Estimates, from a fitted model

Columns: ML-estimated bulk modulus [GPa]; ML-estimated rigidity modulus [GPa]; ML-estimated volume per atom [Å³]; ML-estimated highest zone-centre phonon frequency [meV]
Ca3Cr2(MnO4)3 140, 72, 11.25, 90.4
Sr0.86La0.14SnO3 163, 84, 13.36, 92.3
P4H4BrNO6 (P6/mmm, no. 191) 18.6, 11.8, 13.41, 320
Er3Al15V3Rh14 169, 80, 15.10, 52.2
Au0.2Pd0.8Te2 63, 25.8, 24.5, 22.8
Mn2Pb 58, 27.4, 18.24, 24.8
YBrO 42.9, 27.1, 20.2, 65.5
Rh1.7Sn0.4In0.6 186, 68, 15.77, 29.6
KEuFe4Ge4 64, 37.2, 18.53, 39.4
LiCo 62, 26.4, 13.02, 53.3
Ni0.8Au0.2C0.994 188, 74, 9.88, 134
SrSe6 21.6, 11.6, 28.0, 30.8
ErAlO3 211, 123, 10.07, 90.4
P2Mn2O9 70, 59, 11.22, 137
OsBr4 13.0, 7.4, 29.1, 35.7
zinc tetraborate (ZnB4O7) 220, 124, 7.86, 153
Gd0.05Er0.95 45.7, 28.4, 30.6, 17.0
NdMnCu3Ag3O8 118, 36.5, 12.58, 79.4
SbRe3 238, 96, 16.06, 25.5
SnAsCBr5 11.1, 5.8, 30.9, 85.3
Mn3Al2(GeO4)3 172, 85, 10.37, 109
AgC12 116, 79, 9.50, 211
Au0.5Pd0.5Te2 52, 23.3, 25.7, 22.1
Hf2SnO 151, 53, 17.01, 54.7
Hf(NiP)2 182, 78, 13.04, 57.8
Be0.91Cd0.09S 97, 53, 15.19, 77.6
Lu6CuSiC4 127, 85, 16.44, 75.6
Zr1.5Ni2Sn1.5 141, 69, 17.05, 32.1
Cs(FeP3)4 132, 106, 14.97, 64.6
BrCl 7.5, 4.62, 30.6, 51.4
Sc6Ge5 96, 54, 19.41, 37.1
Tb3Ta10Pd4 161, 55, 18.99, 28.3